According to ML-r2SCAN, a solid solution of antimony in rhodium at a temperature of 500 K has a free energy of segregation to grain boundaries of -0.69 eV.
According to ML-r2SCAN, cubic ThP2O7 has an electron effective mass of 4.0 electron masses.
According to ML-r2SCAN+rVV10, the (110) surface of RbY2CuS4 (space group Cmcm) (from the bulk band edges) has an ionization energy of 4.22 eV.
According to an ML model of a learned potential, non-crystalline 63.6La2O3-10.9Al2O3-18.2SiO2-7.3Ta2O5 (mol%) has a density of 5.75 g/cm³.